Properties predicted by machine learning for possibly hypothetical materials (not first-principles results)

## La8O8Te3S in P4/mmm
ML-r2SCAN results
bulk modulus B: 72 GPa

## monoclinic YPtZn₂Al(010) surface in Cm
ML-r2SCAN results
surface energy σ: 1.4 J m⁻²

## rhombohedral CuSiO₃(011̄2) surface in R3̄, from the bulk band edges
ML-HSE06 results
ionization potential (IP): 8.0 eV

## non-crystalline Al₀.₆₉Pb₀.₃₁O₁.₃₄₅
ML-r2SCAN with HSE06's shift results
remark: a learned potential made the glass; this method failed a lab check
predicted band gap energy by the Tauc method: 3.7 eV

## ZnS (001) contacted by Zr₅Ge₃
ML-r2SCAN with HSE06 band edges results
remark: this method failed a lab check
Schottky barrier Φ_n: 1.0 eV

## orthorhombic Y₂AlInF₁₂ in P2₁2₁2₁
ML-r2SCAN results
predicted bandgap: 6.5 eV

## a-Ag₀.₄₃Al₀.₃₈Ti₀.₁₉
ML-r2SCAN with HSE06's shift results
remark: a learned potential made the glass; this method failed a lab check
predicted band gap energy by the Tauc method: 2.4 eV

## orthorhombic YMg₃Ga₂(112) surface in Immm
ML-r2SCAN results
surface energy σ: 1.0 J m⁻²

## monoclinic MgAs₁₂H₄C in P2₁/c
ML-r2SCAN+rVV10 results
CBM effective mass: 0.8 m_e

## HfSe₂ monolayer supported on Nb₂CS₂
ML-r2SCAN+rVV10 results
W_ad (unrelaxed): 0.3 J m⁻²

## tetragonal MgZr₁₃AlSn₃ in I4̄m2
ML-LDA results
bulk modulus B: 111 GPa

## hexagonal Sc₃CoGaS₇ in P6₃
ML-r2SCAN results
hole effective mass m_h*: 3.0 m_e

## ReSeS (2L)
ML-r2SCAN+rVV10 results
remark: this method failed a lab check
interfacial work of separation: 0.33 J m⁻²

## monoclinic K₂HfF₆ in C2/c
ML-r2SCAN results
shear modulus of elasticity: 24 GPa

## BN in F-43m, interstitial B
ML-r2SCAN with HSE06 band edges results
remark: further charges may be stable
trap level E_t − E_v (+1/0): 3.6 eV

## tetragonal Mg₂ZnCrN₄ in I4̄2m
ML-r2SCAN results
remark: without LO-TO splitting
highest phonon wavenumber at q = 0 (without LO–TO splitting): 843 cm-1